Ag in P63/mmc, dilute Mo solute by ML-DFT-r2SCAN -> solution enthalpy referenced to the pure solute element 2.62 eV
Au(100)–1L-SnSe interface by ML-r2SCAN+rVV10 with HSE06 band edges (remark: this method failed a lab check) -> n-SBH 0.85 eV
monoclinic Rb2CeSe3(001) slab in C2/m, #12 by ML-DFT-r2SCAN -> ΔE_H* (r2SCAN) 0.16 eV
orthorhombic Sr2InZrS5 in Cmc21, #36 by ML-HSE06 with spin-orbit coupling where it matters, over all directions -> electron effective mass 0.91 m_0
amorphous Te63Bi30Fe7 oxide by ML-r2SCAN+rVV10 (remark: a learned potential made the glass) -> formation energy per atom -1.24 eV/atom
junction between SrHfO3 and KTaO3, coherently strained to (001)-oriented LSAT by an ML model of a dielectric-dependent hybrid with spin–orbit coupling (remark: this method failed a lab check) -> VBM of SrHfO3 relative to KTaO3 0.02 eV
amorphous Ge–As–Te (13 at.% Ge, 28 at.% As and 59 at.% Te) by ML-r2SCAN+rVV10 (remark: a learned potential made the glass) -> formation energy per atom 0.09 eV/atom
MnB on an InGaP2(110) substrate by ML-DFT-r2SCAN -> specific interfacial energy 2.35 J/m²
triclinic C24H32CoIr4O6 in P-1, #2 by ML-r2SCAN+rVV10 -> electron effective mass 12.3 m_0
BaPb on amorphous Al2O3 by ML-DFT-r2SCAN (remark: a learned potential made the glass; this method failed a lab check) -> effective work function 3.28 eV
Rb5Se2I in I4/mcm by ML-r2SCAN+rVV10 -> shear modulus G 7.8 GPa
P63/mmc Zr2InN(0001) on I4mm BaSrTi2O6(100) [perovskite (110)] by ML-r2SCAN+rVV10 with HSE06 band edges (remark: this method failed a lab check) -> n-SBH 0.02 eV
junction between Si0.6875Ge0.25Sn0.0625 and Si0.875Sn0.125, coherently strained to (001)-oriented Si0.375Ge0.625 by ML-HSE06 with spin–orbit coupling (remark: this method failed a lab check) -> VBM of Si0.6875Ge0.25Sn0.0625 relative to Si0.875Sn0.125 0.02 eV
monoclinic Ba7PtAu4(10-2) slab in Cm, #8 by ML-DFT-r2SCAN -> ΔE_O* (r2SCAN) -2.07 eV
triclinic RhTiOF5 in P1, #1 by ML-r2SCAN, quasi-harmonic to first order -> mean linear thermal expansion coefficient at 300 K from r2SCAN 15.3 ppm/°C
monoclinic FePdW4 in P2/m, #10 by ML-DFT-r2SCAN -> plasma frequency ωp 3.94 eV